Surrogate-model predictions

Co2MnSi(111) on top of VH2(111)
functional: estimated r2SCAN+rVV10
work of separation: 3.32 J/m²